Task: estimate the ML-r2SCAN+rVV10 result for a Ta(110)/HfC(001) stack (remark: this method failed a lab check).
Answer: ideal work of separation 3.47 J/m2

Q: What does ML-r2SCAN give for amorphous (Bi2O3)0.436(ZrO2)0.496(Ta2O5)0.068 (remark: a learned potential made the glass)?
A: The zero-frequency dielectric constant is 25.7.